formula & symmetry & method & predicted energy gap [eV] \\
\hline
Np2NiK3O9 & #156 & ML-r²SCAN+U & 1.31 \\
Mg2Pu & #194 & ML-r²SCAN & 0.00 \\
Mg3LiSb5 & #29 & ML-r²SCAN & 0.70 \\
Sc7Zn4Y3 & #186 & ML-r²SCAN & 0.00 \\
AlZn2La2 & #65 & ML-r²SCAN & 0.00 \\
MgSnF6 & C222 & ML-r²SCAN+rVV10 & 5.95 \\
MgTh3C & #12 & ML-r²SCAN & 0.00 \\
Al4WY3 & #123 & ML-r²SCAN & 0.00 \\
Rh5PtRu5La8 & #82 & ML-r²SCAN & 0.00 \\
MoCrMnO6 & #14 & ML-r²SCAN+U & 0.95 \\
Cd5Sn4Ge6As10 & Cm & ML-r²SCAN+rVV10 & 0.00 \\
SrYPt2 & P4/mmm & ML-r²SCAN & 0.00 \\
AuCaSr2Ba & #123 & ML-r²SCAN & 0.00 \\
NiCu2SiO5 & #12 & ML-r²SCAN & 1.01 \\
SnPd8Te2 & #12 & ML-r²SCAN & 0.00 \\
CrCsTe2 & #160 & ML-r²SCAN+rVV10 & 0.60 \\